crystalline Pd3Os gate on a-ZrO2 by ML-r2SCAN (remark: a learned potential made the glass; this method failed a lab check) → EWF 4.77 eV
crystalline Os3Ru on amorphous HfSiO4 with 2 O/nm² between them by ML-r2SCAN (remark: a learned potential made the glass; this method failed a lab check) → EWF 5.16 eV
Nb3Os gate on a-SiO2 by ML-r2SCAN (remark: a learned potential made the glass; this method failed a lab check) → EWF 3.93 eV
W3Cu gate on a-Al2O3 by ML-r2SCAN (remark: a learned potential made the glass; this method failed a lab check) → EWF 4.07 eV